| Formula | Method | Remark | Result |
|---|---|---|---|
| amorphous Si13Rh8Te79 | ML-DFT-HSE06 | a learned potential made the glass | estimated bandgap without tail states 1.41 eV |
| amorphous gallium-antimony-tellurium (12 at.% Ga, 13 at.% Sb and 75 at.% Te) | ML-DFT-HSE06 | a learned potential made the glass | estimated bandgap without tail states 1.20 eV |
| amorphous Mg$_{16.1}$Al$_{14.9}$Sc$_{7.6}$Si$_{3.8}$O$_{57.5}$ | ML-DFT-r2SCAN | a learned potential made the glass | estimated E$_g$ (with band tails) 4.03 eV |
| amorphous Sb17As6Te64Se13 | ML-DFT-HSE06 | a learned potential made the glass | estimated bandgap without tail states 1.20 eV |
| amorphous Si$_{20}$Ti$_{10.2}$Y$_2$Al$_{1.7}$O$_{66}$ | ML-DFT-HSE06 | a learned potential made the glass | estimated E$_g$ (with band tails) 4.62 eV |
| amorphous Ta$_{21.5}$Si$_{9.2}$O$_{63}$N$_{6.2}$ | ML-DFT-r2SCAN | a learned potential made the glass | estimated E$_g$ (with band tails) 3.14 eV |
| amorphous Ta$_{17.7}$Al$_{7.3}$Si$_{6.6}$O$_{68.4}$ | ML-DFT-r2SCAN | a learned potential made the glass | estimated E$_g$ (with band tails) 3.72 eV |
| amorphous Ta52Ti29Sm12Si7 oxide | ML-DFT-r2SCAN | a learned potential made the glass | estimated E$_g$ (with band tails) 3.29 eV |